{"formula": "Cu4Ge3TaY2", "sg": "P-4m2", "xc": "ML-r2SCAN meta-GGA", "elastic constant (C33) [GPa]": 180}
{"formula": "yttrium oxyselenide", "sg": "Ccc2", "xc": "ML-r2SCAN meta-GGA", "elastic constant (C33) [GPa]": 203}